Surrogate-model predictions

ML-estimated r²SCAN+rVV10 run on Pd2Si(0001) (P-62m) grown on GaSe(0001) (P63/mmc) (remark: this method failed a lab check: work of separation) finished: work of separation per unit area = 0.86 J/m2
ML-estimated r²SCAN+rVV10 run on LaH2(111) (Fm-3m) grown on YF3(101) (Pnma) (remark: this method failed a lab check: work of separation) finished: work of separation per unit area = 0.86 J/m2
ML-estimated r²SCAN+rVV10 run on Zn2SnO4(001) (Imma) [spinel (100)] grown on MgTe2O5(110) (Pbcn) finished: work of separation per unit area = 1.24 J/m2
ML-estimated r²SCAN+rVV10 run on Cu3Au(111)/BaWO4(101) (scheelite type) interface (remark: this method failed a lab check: a work of adhesion's change between two substrates) finished: interface separation energy = 0.52 J/m2
ML-estimated r²SCAN+rVV10 run on CoAl(110)/SiC(10−10) (4H structure) interface (remark: this method failed its lab check) finished: interface separation energy = 2.97 J/m2
ML-estimated r²SCAN+rVV10 run on Ag3PO4(110) (P-43n) grown on UO3(110) (Pm-3m) finished: work of separation per unit area = 0.82 J/m2
ML-estimated r²SCAN+rVV10 run on Fe3Al(100) (Fm-3m) grown on ScRh3(111) (Pm-3m) finished: work of separation per unit area = 4.19 J/m2
ML-estimated r²SCAN+rVV10 run on VIr3(100) (Pm-3m) grown on LiF(100) (Fm-3m) (remark: this method failed a lab check: work of separation) finished: work of separation per unit area = 1.11 J/m2